Surrogate-model predictions for materials that may not exist.

With ML-DFT-r2SCAN, we obtain for Ca$_2$PtAl$_3$ intermetallic (#191) a bulk resistivity at room temperature of 21.1 μΩ cm.